Surrogate-model predictions

Q: What does ML-r2SCAN+rVV10 give for an I4/mmm TiH2(112)/Fm-3m NaCl(110) junction (remark: this method failed a lab check: work of separation)?
A: The ideal work of separation is 0.7 J m-2.

Q: What does ML-r2SCAN+rVV10 give for a Fm-3m NbN(100)/P2_1/c ZnAs2(010) junction (remark: this method failed a lab check: work of separation)?
A: The ideal work of separation is 0.69 J m-2.

Q: What does ML-r2SCAN+rVV10 give for a Fm-3m LaSb(100)/Pnma SrIn2O4(001) junction (remark: this method failed a lab check: work of separation)?
A: The ideal work of separation is 1.12 J m-2.

Q: What does ML-r2SCAN+rVV10 give for a P6_3/mmc SrIn2P2(0001)/R3m InSe(0001) junction?
A: The ideal work of separation is 0.69 J m-2.

Q: What does ML-r2SCAN+rVV10 give for Fm-3m TiN(100) on Immm V3B4(110)?
A: The ideal work of separation is 3.81 J m-2.

Q: What does ML-r2SCAN+rVV10 give for a Pnma YCuS2(001)/P-3m1 Nd2O2S(0001) junction?
A: The ideal work of separation is 0.65 J m-2.

Task: estimate the ML-r2SCAN+rVV10 result for a Ce(111)/CaF2(110) stack (remark: this method failed a lab check: a work of adhesion's change between two substrates).
Answer: ideal work of separation 0.95 J m-2

Task: estimate the ML-r2SCAN+rVV10 result for a Fd-3m YIr2(111)/I4_1/amd TaBO4(110) junction (remark: this method failed a lab check: work of separation).
Answer: ideal work of separation 2.71 J m-2

Task: estimate the ML-r2SCAN+rVV10 result for C2/c ZrMo2O8(001) on Fm-3m LaN(100).
Answer: ideal work of separation 1.07 J m-2

Q: What does ML-r2SCAN+rVV10 give for Pm-3m MgAg(110) on F-43m GaAs(110) (remark: this method failed a lab check: work of separation)?
A: The ideal work of separation is 1.33 J m-2.

Task: estimate the ML-r2SCAN+rVV10 result for a Fm-3m CoSi2(110)/P4_2/mnm MoO2(100) junction.
Answer: ideal work of separation 1.94 J m-2

Task: estimate the ML-r2SCAN+rVV10 result for Pm-3m TiTc(111) on I4/mcm CuAl2(110).
Answer: ideal work of separation 4.3 J m-2